Surrogate-model predictions

compound	case	method	binding energy (Fermi level at the valence band's top) [eV]
germanium	Te-on-Ge substitution next to a vacant Ge site	surrogate HSE06	1.58